Machine-learning estimates, not calculations

We ran surrogate r2SCAN+rVV10 on Ce(111) on Nb2C(01−11) (anti-CdI2 structure) (remark: this method has passed no lab check, and failed one on pairs that react) and found that its work of separation is 2.96 J/m2.